Wherever a method is named below, the value is a machine-learned estimate of what it would give, not a calculation or measurement. Some random noise has been added.

Here the work of separation (relaxed separated slabs minus the joined interface, per unit area, with the impurity on its preferred side) for the Bi(0001)/Fe2P-structured Pd2Si(0001) interface with 4.8 atoms/nm² of H (remark: this method has passed no lab check, and failed one on pairs that react) is given by ML-r2SCAN+rVV10 as 0.87 J m-2.
Here the relaxed work of separation for Mo(110) deposited over N at an areal density of 8.0 nm^-2 on rock salt-structured NbC(001) (remark: not checked against measurements) is given by ML-r2SCAN meta-GGA as 1.40 J m-2.
Question: For the W(110)/Ta-terminated TaN(10-12) (tungsten carbide type) boundary decorated with O at an areal density of 14.0 nm^-2 (remark: not checked against measurements), what is the impurity-modified work of separation in ML-r2SCAN meta-GGA? Answer: 1.3 J m-2.
[ML-r2SCAN+rVV10] The relaxed work of separation (cost per unit area of detaching the film, with the impurity on the more favourable face) for the Ni(001)-on-rutile-structured RuO2(100) interface carrying B at a dose of 5.4e14 cm^-2 (remark: this method has passed no lab check, and failed one on pairs that react) is 2.8 J m-2.
We consider TiN(001) on α-MoB-structured MoB(112) with 10.4 atoms/nm² of F where the two meet (remark: not checked against measurements), for which the ML-r2SCAN meta-GGA relaxed separation work (lower of the values for leaving the impurity on the film or on the substrate) is 0.6 J m-2.
Property: relaxed separation work (lower of the values for leaving the impurity on the film or on the substrate); system: Sr(001) on rock salt-structured ZrC(001) with 1.2e15 Zr atoms per square centimetre between them (remark: not checked against measurements); ML-r2SCAN meta-GGA value: 1.4 J m-2.
Result for an overlayer of TiN(001) on rock salt-structured NaCl(001) with S at an areal density of 9.0 nm^-2 at the buried interface (remark: not checked against measurements), ML-r2SCAN meta-GGA level, work of adhesion (energy per area to part the interface into relaxed surfaces, leaving the impurity where the energy is lower): 0.2 J m-2.
This section concerns Cr(110)/SiO2(111) (α-cristobalite type) with a sheet density of 1.9e14 Si atoms per cm² between film and substrate (remark: not checked against measurements), whose work of separation (relaxed separated slabs minus the joined interface, per unit area, with the impurity on its preferred side) in ML-r2SCAN meta-GGA is 0.8 J m-2.
With exchange and correlation described by ML-r2SCAN+rVV10, the relaxed separation energy per unit area for rock salt-structured MgO(001) covered first with 8.8 atoms/nm² of N and then with Ni(001) (remark: this method failed a lab check: a work of adhesion's change between two substrates) is 0.67 J m-2.
[ML-r2SCAN+rVV10] The relaxed work of separation (impurity left on the energetically preferred surface) for K(110) on calcium hexaboride-structured LaB6(111) with 13.4 B atoms per square nanometre trapped beneath the film (remark: this method has passed no lab check, and failed one on pairs that react) is 1.7 J m-2.
The relaxed work of separation (impurity left on the energetically preferred surface) that ML-r2SCAN meta-GGA assigns to the Pb(111)/rock salt-structured MgO(110) junction incorporating O at 1/2 monolayer coverage (remark: not checked against measurements) is 0.87 J m-2.
ML-r2SCAN+rVV10 predicts the work of separation (relaxed separated slabs minus the joined interface, per unit area, with the impurity on its preferred side) for an interface holding an amount of C equivalent to 1/4 ML between TiN(001) and HfO2(100) (polar orthorhombic hafnia type) (remark: this method failed a lab check: a work of adhesion's change between two substrates) to be 1.7 J m-2.
The ML-r2SCAN+rVV10 prediction for the separation energy per unit area (after relaxation, impurity kept on the side that minimizes the energy) of MnP-structured NiGe(011) covered first with F at a dose of 1.3e15 cm^-2 and then with Cu(111) (remark: this method has passed no lab check, and failed one on pairs that react) is 1.3 J m-2.
Checked the ML-r2SCAN+rVV10 relaxed separation work (lower of the values for leaving the impurity on the film or on the substrate) for Au(111) deposited over a sheet density of 3.8e14 F atoms per cm² on MnP-structured PdSi(111) (remark: this method has passed no lab check, and failed one on pairs that react) and got 1.2 J m-2.
We consider the Ti(0001)/rock salt-structured ScN(001) interface after the addition of 6.0 F atoms per square nanometre (remark: this method failed its lab check), for which the ML-r2SCAN+rVV10 impurity-modified work of separation is 1.38 J m-2.
For Ir(111) in contact with Pt-terminated delafossite-structured PtCoO2(0001) across an interface containing a sheet density of 6.3e14 P atoms per cm² (remark: not checked against measurements), ML-r2SCAN meta-GGA gives the relaxed separation work (lower of the values for leaving the impurity on the film or on the substrate) as 2.9 J m-2.
For Mo(110) on Co2Si-structured Ni2Si(100) with O at a dose of 1.3e15 cm^-2 where the two meet (remark: not checked against measurements), ML-r2SCAN meta-GGA gives the relaxed work of adhesion as about 0.6 J m-2.
The ML-r2SCAN+rVV10 film-substrate work of separation (including relaxation, with the impurity remaining on the surface where it is more stable) for Os(0001) on δ-MoN-structured MoN(10-10) with 0.20 ML of Mg between them (remark: this method has passed no lab check, and failed one on pairs that react) is about 1.4 J m-2.
